Surrogate-model predictions

Q: What does ML-estimated HSE06 give for a missing N atom beside the N vacancy in wurtzite GaN (remark: shallow levels aren't counted)?
A: The transition level above valence band (+4/+2) is 0.1 eV.

Task: estimate the ML-estimated HSE06 result for N on the O site paired with a Mn_i interstitial in monoclinic HfO2 in P21/c.
Answer: binding energy of the 0 complex 0.89 eV

Q: What does surrogate r2SCAN give for diffusing Ni interstitials [+1] in Al2O3 in R-3c (corundum)?
A: The activation energy for migration is 2.09 eV.

Task: estimate the ML-HSE06 result for an Ag atom occupying a C site paired with P substituting for C in 4H-SiC.
Answer: binding energy associated with Ag_C(-3) + P_C(+1) → Ag_C–P_C(-2) 0.99 eV